A fitted model's guesses for known or invented materials (not first-principles results):

* Ce6V4Sn3Os2O30 in P-1: ML-r²SCAN+U paramagnetic Curie–Weiss temperature 19 K
* Ti3MnC in P4/nmm: ML-r2SCAN Im ε_inter at ħω = 0.5 eV 52
* Sr2GaSbO6 in R3: ML-r²SCAN shifted to the HSE06 gap coefficient of direct absorption for 589 nm light 0.0 per μm
* Sc8P4Se3 in C2/m: ML-r2SCAN Poisson's ratio σ 0.225